Neural-network predictions for materials that may not exist (not calculations):

Q: What does ML-r²SCAN give for Ti<sub>2</sub>Al<sub>11</sub>Cu<sub>2</sub>AgO<sub>22</sub> (space group Pbam)?
A: The static dielectric constant ε<sub>0</sub> is 14.2.

Q: What does ML-r²SCAN give for the neodymium hafnium tantalum oxide NdHfTaO<sub>6</sub> (space group P-31c)?
A: The static dielectric constant ε<sub>0</sub> is 21.8.

Q: What does ML-r²SCAN give for the rubidium lanthanum oxide RbLaO<sub>2</sub> (space group R-3c)?
A: The static dielectric constant ε<sub>0</sub> is 19.3.

Q: What does ML-HSE give for ZrSn<sub>7</sub>GeS<sub>17</sub>O<sub>5</sub> (space group Immm)?
A: The static dielectric constant ε<sub>0</sub> is 15.7.